Rough figures, taken from calculations and perturbed at random

- θ-Al2O3, +1 state of interstitial H atoms: approximate r2SCAN activation energy for migration (along [0 1 0]) 0.73 eV
- monoclinic ZrO2 (space group P21/c), C replacing an O atom next to substitutional Ca on the Zr sublattice: approximate HSE06 (remark: the host may rearrange around C_O–Ca_Zr(+1)) stabilization energy of the pair in C_O(+3) + Ca_Zr(-2) → C_O–Ca_Zr(+1) 1.6 eV
- wurtzite GaN, Li_Ga-Mg_Ga pair: approximate HSE06 binding energy (positive if they attract) (Li_Ga(0) + Mg_Ga(-1) → Li_Ga–Mg_Ga(-1)) -0.13 eV